# ML estimates for known or invented materials

compound & space group & system & method & remark & result \\
\hline
melt-quenched amorphous La2O3-HfO2-PbO (molar ratio 40.8:45.1:14.1) & - & - & ML-r2SCAN+rVV10 & a learned potential made the glass & formation energy -3.5 eV/atom \\
crystalline RuTiC2/alumina & - & - & ML-r²SCAN & a learned potential made the glass; this method failed a lab check & effective work function 4.5 eV \\
hexagonal trititanium aluminide & P6mm & (10-13) surface & ML-r²SCAN & - & work function 4.0 eV \\
orthorhombic copper selenophosphate & Pmn2_1 & substitutional S on the Se site, optimal growth conditions for forming the defect & ML-r2SCAN with HSE06 band edges & further charges may be stable & formation energy with Fermi level in mid gap 0.1 eV \\
interface of lanthanum lutetium oxide with potassium niobate on LaInO3(001) & - & - & an ML model of a dielectric-dependent hybrid+SOC & this method failed a lab check & hole barrier from the first layer into the second 0.0 eV \\
F-43m aluminum antimonide (110)/P6_3/mmc lithium peroxide (11-20) heterointerface & - & - & ML-r2SCAN+rVV10 with HSE06 band edges & - & valence offset (film less substrate) 2.8 eV \\
monoclinic HgP7 & P2_1/c & (010) surface & ML-r2SCAN+rVV10 & - & ionization energy 5.3 eV \\
interface of aluminum antimonide with In0.0625Ga0.9375As0.3125Sb0.6875 on InP(001) & - & - & ML-HSE06+SOC & this method failed a lab check & hole barrier from the first layer into the second -0.2 eV \\
monoclinic Ca2Ga2Ge2Te2S11 & Cm & - & ML-r2SCAN and r2SCAN+rVV10 & - & static dielectric constant 16 \\
monolayer SnO on Co(0001) & - & - & ML-r2SCAN+rVV10 & - & unrelaxed work of separation 1.6 J/m² \\
LiBaN & Pnma & - & ML-optB86b-vdW & - & formation energy -0.5 eV per atom \\
face-centered cubic zinc metal & - & isolated Ge solute atom & ML-r²SCAN & - & heat of solution from its element 0.7 eV \\
rhombohedral BaCa2(TaO4)2 & R-3 & - & ML-r²SCAN & without LO-TO splitting & highest zone-center phonon 854 cm⁻¹ \\
I4/mmm Ca2ZnN2(001) on Pnma NdBO3(101) & - & - & ML-r2SCAN+rVV10 with HSE06 band edges & 4f levels left out & valence offset (film less substrate) 3.6 eV \\
melt-quenched amorphous Si0.78Al0.22O1.45N0.3 & - & - & ML-r2SCAN+rVV10 & a learned potential made the glass & Young's modulus 103 GPa \\
C11H11NO5Cu & P21 & - & ML-HSE & - & estimated band gap 3.8 eV \\